Predictions of a model fitted to DFT for known or invented materials.

With ML-r2SCAN+U, we obtain for CoV2O6 (cobalt metavanadate) in #2 a hole mass of 5 m_e.
With ML-DFT (r2SCAN), we obtain for AgIrNbO6 in P3m1 a hole mass of 2.5 m_e.